ML estimates for materials that may not exist (not first-principles results):

With ML-r²SCAN+rVV10, we obtain for Cr2 O5 Sr2 [No. 55] an E_f of -2.77 eV per atom.
With ML-HSE06 with spin–orbit coupling, we obtain for In0.1875Ga0.8125As0.375Sb0.625/In0.125Ga0.875As on GaSb(110) (remark: this method failed a lab check) a ΔE_c (second layer relative to the first layer) of -0.52 eV.